Learned estimates of DFT results for possibly hypothetical materials (not simulated directly).

| crystal | theory | electron barrier [eV] |
|---|---|---|
| TiO2(110) (brookite structure)–Pt(001) interface | ML-r2SCAN+rVV10 with HSE06 band edges | 0.8 |
| Fe(110) on HfO2(001) (tetragonal zirconia structure) | ML-r2SCAN+rVV10 with HSE06 band edges | 1.8 |
| Sc2Si2O7(111) (thortveitite type)–V(110) interface | ML-r2SCAN+rVV10 with HSE06 band edges | 1.8 |
| SiC(110) (zinc blende structure)–Ni(111) interface | ML-r2SCAN+rVV10 with HSE06 band edges | 0.7 |
| YOF(0001) (rhombohedral oxyfluoride type)–In(101) interface | ML-r2SCAN+rVV10 with HSE06 band edges | 2.7 |
| Ta3N5(011) (pseudobrookite type)–TiN(001) interface | ML-r2SCAN+rVV10 with HSE06 band edges | 0.0 |
| ZnGa2O4(001) (spinel type)–Cd(0001) interface | ML-r2SCAN+rVV10 with HSE06 band edges | 0.7 |
| LaAlO3(10−14) (rhombohedral perovskite type)–Rh(111) interface | ML-r2SCAN+rVV10 with HSE06 band edges | 2.0 |
| KCl(110) (rock salt type)–Pb(001) interface | ML-r2SCAN+rVV10 with HSE06 band edges | 2.9 |
| BaF2(110) (fluorite type)–V(110) interface | ML-r2SCAN+rVV10 with HSE06 band edges | 2.2 |
| AgMg(110) on Si-ended La2SiO5(010) (X1 oxyorthosilicate structure) | ML-r2SCAN+rVV10 with HSE06 band edges | 1.6 |
| CaSnO3(001) (orthorhombic perovskite type)–Ti(0001) interface | ML-r2SCAN+rVV10 with HSE06 band edges | 0.1 |
| Hf-terminated SrHfO3(010) (orthorhombic perovskite type)–Co(0001) interface | ML-r2SCAN+rVV10 with HSE06 band edges | 2.6 |
| NaTaO3(010) (orthorhombic perovskite type)–Pt(001) interface | ML-r2SCAN+rVV10 with HSE06 band edges | 1.1 |
| SiO2(001) (α-cristobalite structure)–Na(110) interface | ML-r2SCAN+rVV10 with HSE06 band edges | 2.3 |
| Ta3N5(110) (pseudobrookite type)–Au(111) interface | ML-r2SCAN+rVV10 with HSE06 band edges | 0.6 |
| SiO2(111) (α-cristobalite structure)–Co(0001) interface | ML-r2SCAN+rVV10 with HSE06 band edges | 4.7 |
| Pb(001) on PbO(001) (litharge structure) | ML-r2SCAN+rVV10 with HSE06 band edges | 0.9 |
| Mg-terminated KMgF3(001) (cubic perovskite type)–Ag(111) interface | ML-r2SCAN+rVV10 with HSE06 band edges | 4.7 |
| CuZn(110) on BaO(001) (rock salt structure) | ML-r2SCAN+rVV10 with HSE06 band edges | 1.6 |
| YF3(001) (β-YF3 type)–Pt(001) interface | ML-r2SCAN+rVV10 with HSE06 band edges | 5.4 |
| Si2N2O(010) (sinoite type)–Pb(111) interface | ML-r2SCAN+rVV10 with HSE06 band edges | 4.3 |
| TiAl(101) on MgF2(110) (rutile structure) | ML-r2SCAN+rVV10 with HSE06 band edges | 2.5 |
| Sr-terminated SrSnO3(010) (orthorhombic perovskite type)–TiAl(101) interface | ML-r2SCAN+rVV10 with HSE06 band edges | -0.2 |
| ZrO2(001) (tetragonal zirconia structure)–Al(001) interface | ML-r2SCAN+rVV10 with HSE06 band edges | 0.9 |
| Ca-terminated CaTiO3(010) (orthorhombic perovskite type)–Ru(0001) interface | ML-r2SCAN+rVV10 with HSE06 band edges | 1.1 |
| HfO2(001) (tetragonal zirconia structure)–CuAu(101) interface | ML-r2SCAN+rVV10 with HSE06 band edges | 1.9 |
| MgO(001) (rock salt type)–Rh(111) interface | ML-r2SCAN+rVV10 with HSE06 band edges | 3.9 |
| SiO2(0001) (quartz structure)–Cu(001) interface | ML-r2SCAN+rVV10 with HSE06 band edges | 2.3 |
| NaCl(110) (rock salt type)–Ag(001) interface | ML-r2SCAN+rVV10 with HSE06 band edges | 2.6 |
| Cd(0001) on MgO(001) (rock salt structure) | ML-r2SCAN+rVV10 with HSE06 band edges | 3.6 |
| NaF(110) (rock salt type)–Cu3Au(111) interface | ML-r2SCAN+rVV10 with HSE06 band edges | 3.7 |